{"formula": "Ga2Ge4KNaO12", "sg": "P-1", "xc": "ML-r²SCAN+rVV10", "estimated E_gap [eV]": 3.62}
{"formula": "Ac2LiO4Rb", "sg": "Cmcm", "case": "V_Rb defect", "xc": "ML-HSE06 hybrid DFT", "remark": "further charges may be stable", "charge-state transition level (0/−1) referenced to the VBM [eV]": 0.56}
{"formula": "O3Pm3Y", "sg": "P6_3mc", "xc": "ML-r2SCAN meta-GGA", "r2SCAN plasma frequency [eV]": 2.05}
{"formula": "Al", "sg": "P63/mmc", "case": "dilute Ga solute", "xc": "ML-r2SCAN meta-GGA", "impurity solution energy relative to its pure element [eV]": 0.36}
{"formula": "NbOBr3", "sg": "P-421m", "xc": "ML-r²SCAN+rVV10", "effective mass of a hole (m*h) [m0]": 3.03}
{"formula": "amorphous Si0.2Ti0.8O2/1L-WSe2 insulator-semiconductor interface", "xc": "ML-r²SCAN with hybrid band edges", "remark": "a learned potential made the glass; this method failed a lab check", "conduction band offset (CBO, Ti0.8Si0.2O2 relative to WSe2) [eV]": -0.14}
{"formula": "Ra3Se5V", "sg": "Pnma", "xc": "ML-r²SCAN+rVV10", "electron effective mass m* [m0]": 8.8}
{"formula": "Hf9Ti3Zn8", "sg": "P4_2/nmc", "xc": "ML-r2SCAN meta-GGA", "remark": "without LO-TO splitting", "ω_max(Γ) [cm-1]": 255}
{"formula": "rhenium monosilicide/AlGaN2(0001) interface", "xc": "ML-r²SCAN with HSE06 band edges", "remark": "this method failed a lab check", "Ec − EF at the interface [eV]": 1.15}
{"formula": "amorphous Si58Ti34Al8 oxide", "xc": "ML-r2SCAN meta-GGA", "remark": "a learned potential made the glass", "formation energy [eV atom⁻¹]": -2.96}
{"formula": "junction between potassium tantalate and KSb0.25Nb0.75O3 (substrate: SrZrO3(001))", "xc": "an ML model of a dielectric-dependent hybrid + SOC", "remark": "this method failed a lab check", "valence band discontinuity ΔEv (positive if higher in KTaO3) [eV]": 0.03}
{"formula": "In0.0625Ga0.9375As0.25Sb0.75/Al0.625Ga0.375Sb on GaSb(001)", "xc": "ML-HSE06 + SOC", "remark": "this method failed a lab check", "valence band discontinuity ΔEv (positive if higher in In0.0625Ga0.9375As0.25Sb0.75) [eV]": 0.23}